| formula | space group | system | method | remark | result |
|---|---|---|---|---|---|
| 93SiO₂-4.3Al₂O₃-2.7Y₂O₃ glass (mol%) | - | - | ML-r2SCAN meta-GGA | a learned potential made the glass | estimated bandgap energy with band tails included 5.03 eV |
| PtMnSbO₆ | Pc, No. 7 | - | ML-r2SCAN+U | - | mh 3.3 m₀ |
| Sn₄Ir₄Sr₃ | I4̄3m, No. 217 | - | ML-r2SCAN meta-GGA | - | bulk resistivity at room temperature 129 μΩ·cm |
| bcc Ta | - | Y in dilute solid solution | ML-r2SCAN meta-GGA | - | solution enthalpy referenced to the pure solute element 2.10 eV |